Machine-learning estimates, not calculations

Formula & Method & Remark & Ideal work of separation [J m-2] \\
\hline
YB6(111) (Pm-3m) on top of K2SiF6(111) (Fm-3m) & ML-r²SCAN+rVV10 & this method failed a lab check: work of separation & 0.4 \\